Output of a DFT surrogate (not calculations):

glassy Zn$_{8}$S$_{92}$ by ML-r²SCAN with HSE06's shift (remark: a learned potential made the glass; this method failed a lab check) => predicted band gap energy by the Tauc method 2.3 eV
amorphous Si65La20Ti15 oxynitride with 60% N by ML-r²SCAN with HSE06's shift (remark: a learned potential made the glass; this method failed a lab check) => predicted band gap energy by the Tauc method 3.5 eV
amorphous Y oxynitride with 17% N by ML-r²SCAN with HSE06's shift (remark: a learned potential made the glass; this method failed a lab check) => predicted band gap energy by the Tauc method 3.5 eV
glassy (Bi$_{2}$O$_{3}$)$_{0.527}$(PbO)$_{0.473}$ by ML-r²SCAN with HSE06's shift (remark: a learned potential made the glass; this method failed a lab check) => predicted band gap energy by the Tauc method 2.9 eV
glassy (MgO)$_{0.76}$(ZrO$_{2}$)$_{0.19}$(TiO$_{2}$)$_{0.05}$ by ML-r²SCAN with HSE06's shift (remark: a learned potential made the glass; this method failed a lab check) => predicted band gap energy by the Tauc method 4.7 eV
glassy Ge$_{37}$Sb$_{11}$Te$_{44}$Se$_{8}$ by ML-r²SCAN with HSE06's shift (remark: a learned potential made the glass; this method failed a lab check) => predicted band gap energy by the Tauc method 0.5 eV
glassy Hf$_{18}$Te$_{10}$Se$_{72}$ by ML-r²SCAN with HSE06's shift (remark: a learned potential made the glass; this method failed a lab check) => predicted band gap energy by the Tauc method 1.4 eV
glassy (Ta$_{2}$O$_{5}$)$_{0.285}$(TeO$_{2}$)$_{0.462}$(B$_{2}$O$_{3}$)$_{0.169}$(P$_{2}$O$_{5}$)$_{0.085}$ by ML-r²SCAN with HSE06's shift (remark: a learned potential made the glass; this method failed a lab check) => predicted band gap energy by the Tauc method 4.2 eV